{"compound": "Nd₂Hf₃Nb₆Si₃O₃₀", "space_group": "Pa3̄, no. 205", "method": "ML-r²SCAN", "VB1–VB2 splitting [eV]": 0.00}
{"compound": "Sr2LaAlSe5", "space_group": "Cmc21", "method": "ML-r2SCAN+rVV10", "VB1–VB2 splitting [eV]": 0.00}
{"compound": "CaLuPaV₂O₁₀", "space_group": "P3̄1m, no. 162", "method": "ML-r²SCAN", "VB1–VB2 splitting [eV]": 0.02}
{"compound": "Be(BH4)2", "space_group": "Fddd", "method": "ML-r²SCAN", "VB1–VB2 splitting [eV]": 0.00}
{"compound": "Sr₄SiP₄", "space_group": "P4₂/nmc, no. 137", "method": "ML-r2SCAN+rVV10", "VB1–VB2 splitting [eV]": 0.00}
{"compound": "Na2CeY4Zn5Se14", "space_group": "P-42m", "method": "ML-r2SCAN+rVV10", "VB1–VB2 splitting [eV]": 0.02}
{"compound": "C11H17F3O4Br", "space_group": "P-1", "method": "ML-r2SCAN+rVV10", "VB1–VB2 splitting [eV]": 0.15}
{"compound": "MgZnSe2", "space_group": "P3m1", "method": "ML-r²SCAN", "VB1–VB2 splitting [eV]": 0.00}
{"compound": "Sr₂(O₂)Br₃", "space_group": "C2/m, no. 12", "method": "ML-r²SCAN", "VB1–VB2 splitting [eV]": 0.30}
{"compound": "Ti(SO3)2", "space_group": "P21/c", "method": "ML-r2SCAN+U", "VB1–VB2 splitting [eV]": 0.02}
{"compound": "Rb3VSe4", "space_group": "Pnma", "method": "ML-r2SCAN+rVV10", "VB1–VB2 splitting [eV]": 0.00}
{"compound": "CaMg₇Zr₈Bi₁₆O₄₈", "space_group": "P1̄, no. 2", "method": "ML-r²SCAN", "VB1–VB2 splitting [eV]": 0.01}